Machine-learning estimates, not calculations

## LaZn$_5$(10-10) (P6/mmm)/Ca$_3$WO$_6$(010) (P2$_1$/c) stack
ML-estimated r2SCAN+rVV10 results
remark: this method failed a lab check: work of separation
interfacial work of separation: 1.8 J m-2

## FeNi(001) (P4/mmm)/AlAs(110) (F-43m) stack
ML-estimated r2SCAN+rVV10 results
remark: this method failed a lab check: work of separation
interfacial work of separation: 2.1 J m-2

## FeNi(100) (P4/mmm)/NaH(100) (Fm-3m) stack
ML-estimated r2SCAN+rVV10 results
remark: this method failed a lab check: work of separation
interfacial work of separation: 1.2 J m-2

## Fddd TiSi2(001) on Fm-3m YH2(111)
ML-estimated r2SCAN+rVV10 results
interfacial work of separation: 2.1 J m-2

## P-62m Pt2Ge(11-21) on P-3m1 Er2O2Se(01-11)
ML-estimated r2SCAN+rVV10 results
remark: this method failed a lab check: work of separation
interfacial work of separation: 1.3 J m-2

## Mo$_2$GaC(0001) (P6$_3$/mmc)/ThNi$_2$(0001) (P6/mmm) stack
ML-estimated r2SCAN+rVV10 results
interfacial work of separation: 5 J m-2

## FeGa$_3$(001) (P4$_2$/mnm)/SnO(001) (P4/nmm) stack
ML-estimated r2SCAN+rVV10 results
interfacial work of separation: 0.5 J m-2

## P63/mcm Sc5Ge3(10-10) on P63/mcm Zr5Al3C(10-11)
ML-estimated r2SCAN+rVV10 results
interfacial work of separation: 2.9 J m-2

## Zr(0001)/GeO$_2$(101) (rutile type) stack
ML-estimated r2SCAN+rVV10 results
remark: this method failed a lab check: a work of adhesion's change between two substrates
interfacial work of separation: 5.9 J m-2

## TaC(100) (Fm-3m)/Ba$_3$P$_4$(100) (Fdd2) stack
ML-estimated r2SCAN+rVV10 results
remark: this method failed a lab check: work of separation
interfacial work of separation: 1 J m-2

## Ta(110)/Si-terminated FeSi-type CoSi(111) stack
ML-estimated r2SCAN+rVV10 results
remark: this method has passed no lab check, and failed one on pairs that react
interfacial work of separation: 4.7 J m-2

## HfZrO$_4$(110) (P-1) [baddeleyite (110)]/MnS(100) (Fm-3m) stack
ML-estimated r2SCAN+rVV10 results
interfacial work of separation: 1.3 J m-2